Output of a DFT surrogate for materials that may not exist

| Compound | Method | Remark | Effective work function of the metal on the dielectric [eV] |
|---|---|---|---|
| Ta$_{3}$Cd/a-HfO$_{2}$ interface | ML-DFT-r2SCAN | a learned potential made the glass; this method failed a lab check | 3.69 |
| V$_{3}$Cu/a-ZrO$_{2}$ interface | ML-DFT-r2SCAN | a learned potential made the glass; this method failed a lab check | 3.99 |
| crystalline W$_{3}$TiN$_{4}$/a-ZrO$_{2}$ interface, with 4.5 interfacial O atoms per nm² | ML-DFT-r2SCAN | a learned potential made the glass; this method failed a lab check | 4.46 |
| largely disordered Lu$_{3}$Pd/a-Al$_{2}$O$_{3}$ interface | ML-DFT-r2SCAN | a learned potential made the glass; this method failed a lab check | 3.32 |
| Sb$_{3}$Tl/a-HfSiO$_{4}$ interface | ML-DFT-r2SCAN | a learned potential made the glass; this method failed a lab check | 4.31 |
| Ta$_{3}$Ru/a-ZrO$_{2}$ interface | ML-DFT-r2SCAN | a learned potential made the glass; this method failed a lab check | 3.96 |
| crystalline Sn$_{3}$Ir/a-ZrO$_{2}$ interface | ML-DFT-r2SCAN | a learned potential made the glass; this method failed a lab check | 4.22 |
| Zr$_{3}$Ta/a-HfSiO$_{4}$ interface | ML-DFT-r2SCAN | a learned potential made the glass; this method failed a lab check | 3.95 |
| crystalline Ti$_{3}$Hf/a-ZrO$_{2}$ interface | ML-DFT-r2SCAN | a learned potential made the glass; this method failed a lab check | 3.55 |
| AuBe/a-SiO$_{2}$ interface | ML-DFT-r2SCAN | a learned potential made the glass; this method failed a lab check | 4.14 |
| W3Si on amorphous Al2O3 | ML-DFT-r2SCAN | a learned potential made the glass; this method failed a lab check | 4.15 |
| crystalline Mo3TaC4 on amorphous Al2O3 | ML-DFT-r2SCAN | a learned potential made the glass; this method failed a lab check | 4.13 |
| W$_{3}$Cu/a-Al$_{2}$O$_{3}$ interface | ML-DFT-r2SCAN | a learned potential made the glass; this method failed a lab check | 4.07 |
| Rh3Hf on amorphous ZrO2 | ML-DFT-r2SCAN | a learned potential made the glass; this method failed a lab check | 4.39 |
| Co3Ir on amorphous HfO2 | ML-DFT-r2SCAN | a learned potential made the glass; this method failed a lab check | 4.41 |
| Cr$_{3}$Ta/a-SiO$_{2}$ interface | ML-DFT-r2SCAN | a learned potential made the glass; this method failed a lab check | 4.00 |
| crystalline Hf$_{3}$ZrC$_{4}$/a-Al$_{2}$O$_{3}$ interface, with 4.5 interfacial O atoms per nm² | ML-DFT-r2SCAN | a learned potential made the glass; this method failed a lab check | 3.66 |
| Ta$_{3}$Bi/a-SiO$_{2}$ interface | ML-DFT-r2SCAN | a learned potential made the glass; this method failed a lab check | 4.24 |
| Ir$_{3}$Sc/a-ZrO$_{2}$ interface | ML-DFT-r2SCAN | a learned potential made the glass; this method failed a lab check | 4.23 |
| crystalline Tl$_{3}$Hf/a-HfO$_{2}$ interface | ML-DFT-r2SCAN | a learned potential made the glass; this method failed a lab check | 3.62 |
| Pt3Cu on amorphous Al2O3 | ML-DFT-r2SCAN | a learned potential made the glass; this method failed a lab check | 5.16 |
| TaMo/a-SiO$_{2}$ interface | ML-DFT-r2SCAN | a learned potential made the glass; this method failed a lab check | 4.01 |
| TiSi/a-HfO$_{2}$ interface | ML-DFT-r2SCAN | a learned potential made the glass; this method failed a lab check | 3.72 |
| PbBe on amorphous HfO2 with 4.5 O/nm² between them | ML-DFT-r2SCAN | a learned potential made the glass; this method failed a lab check | 3.97 |